To the reader: each result here is what a machine-learned model estimates the named functional would give, not a calculation or measurement. Some random noise has been added.

At the ML-estimated HSE06 level, the defect-pair binding energy for S occupying one O site next to substitutional Ge on the Al site in α-Al2O3 (remark: all defects neutral) is 0.4 eV.
In ML-estimated r2SCAN, the segregation energy (best interface site versus semiconductor bulk, negative values favour pile-up) associated with As on the Si sublattice where Bi meets Si(001) (remark: an idealized interface) is -0.76 eV.
Entry for the 1NN complex of the V_Cu defect with an extra Hf atom between lattice sites in Cu2O: ML-estimated HSE06 pair binding energy (energy of the isolated neutral defects minus that of the neutral pair) = about 2.5 eV.
With exchange and correlation described by ML-estimated HSE06, the pair dissociation energy (energy needed to split the neutral pair into isolated neutral defects) for the 1NN complex of a single Au atom replacing Mo with an extra Zr atom on the monolayer in monolayer MoS2 is 5.3 eV.
We report the ML-estimated HSE06 neutral-interstitial binding energy for a vacant site bordered by four N in substitutional positions in Si (Fd-3m) after capturing interstitial Hf as 1.2 eV.
For an extra Ta atom between lattice sites at the boundary between SiGe(001) and a film of Sr (fcc) (remark: an idealized interface), ML-estimated r2SCAN gives the interface segregation energy (referenced to the dopant inside the semiconductor, negative if the best interface site attracts it) as about -1.63 eV.
Note that the ML-estimated HSE06 defect-pair binding energy for a single Au atom replacing B next to the O-on-N substitution in BN (F-43m) (remark: all defects neutral) is 4.27 eV.
If you need the binding energy (neutral pair relative to its separate neutral parts, positive if bound) for interstitial Nb with Na on the Ge sublattice as its nearest neighbour in SiGe (F-43m), ML-estimated HSE06 gives 2.65 eV.
[ML-estimated HSE06] The pair stabilization energy (energy saved by combining two neutral defects into a neutral complex) for B at an interstitial site captured by an empty O lattice site in zircon, ZrSiO4 is about 2.4 eV.
If ML-estimated HSE06 is used for a complex of a single B atom replacing Al and a vacancy left by a missing Al atom at nearest-neighbour separation in Al2O3 (R-3c), the resulting pair dissociation energy (energy needed to split the neutral pair into isolated neutral defects) is 1.34 eV.
In the ML-estimated HSE06 description of H substituting for Ge as a nearest neighbour of vanadium at an interstitial site in SiGe, the pair stabilization energy (energy saved by combining two neutral defects into a neutral complex) is about 3.5 eV.
In ML-estimated r2SCAN, the segregation energy (energy change on moving the dopant from inside the semiconductor to its most stable interface site) associated with the Zr interstitial at the buried interface of OsB2-covered Ge(001) (remark: an idealized interface) is about -2.5 eV.
Modelling an extra S atom between lattice sites at the interface between HfGe (FeB type) and Ge(110) (remark: an idealized interface) with ML-estimated r2SCAN, one finds that the segregation energy (minimum dopant energy over interface sites minus its energy within the semiconductor) is about -1.44 eV.
